| compound | functional | remark | effective work function [eV] |
|---|---|---|---|
| Cd3Pd/a-HfO2 stack | ML-r²SCAN | a learned potential made the glass; this method failed a lab check | 3.9 |
| largely disordered Al3Ir on amorphous HfO2 | ML-r²SCAN | a learned potential made the glass; this method failed a lab check | 3.5 |
| Be3Zr/a-SiO2 stack | ML-r²SCAN | a learned potential made the glass; this method failed a lab check | 3.8 |
| largely disordered IrSr on amorphous ZrO2 | ML-r²SCAN | a learned potential made the glass; this method failed a lab check | 3.5 |
| crystalline MoNbC2/a-HfO2 stack, with 2 O/nm² at the interface | ML-r²SCAN | a learned potential made the glass; this method failed a lab check | 5.2 |
| CoZn/a-Al2O3 stack | ML-r²SCAN | a learned potential made the glass; this method failed a lab check | 3.8 |
| Ti3V/a-HfSiO4 stack | ML-r²SCAN | a learned potential made the glass; this method failed a lab check | 4.0 |
| CuZr/a-Al2O3 stack | ML-r²SCAN | a learned potential made the glass; this method failed a lab check | 3.7 |
| Ta3Ag/a-ZrO2 stack, with 4.5 O/nm² at the interface | ML-r²SCAN | a learned potential made the glass; this method failed a lab check | 3.9 |
| OsRu/a-ZrO2 stack | ML-r²SCAN | a learned potential made the glass; this method failed a lab check | 4.5 |
| Ir3Mg on amorphous SiO2 | ML-r²SCAN | a learned potential made the glass; this method failed a lab check | 3.7 |
| crystalline Ni3TaN4/a-HfO2 stack | ML-r²SCAN | a learned potential made the glass; this method failed a lab check | 4.3 |
| largely disordered WY/a-HfO2 stack, with 4.5 O/nm² at the interface | ML-r²SCAN | a learned potential made the glass; this method failed a lab check | 3.4 |
| CuZr/a-ZrO2 stack, with 4.5 O/nm² at the interface | ML-r²SCAN | a learned potential made the glass; this method failed a lab check | 3.6 |
| largely disordered CdSc/a-Al2O3 stack | ML-r²SCAN | a learned potential made the glass; this method failed a lab check | 3.4 |
| Tc3Pb/a-HfO2 stack | ML-r²SCAN | a learned potential made the glass; this method failed a lab check | 4.3 |